Surrogate-model predictions

Compound, Method, Work per unit area to separate the interface into two free surfaces [J/m²]
NiSb₂(010) [Pnnm]/Zr₂Ni(101) [I4/mcm] junction, ML-r2SCAN+rVV10, 2.97